Q: What does ML-DFT-r2SCAN give for a Vac_Sn (q = 0) center in CaSn(CO3)2 (R-3, No. 148) (Sn-rich regime)?
A: The E_form is 2.70 eV.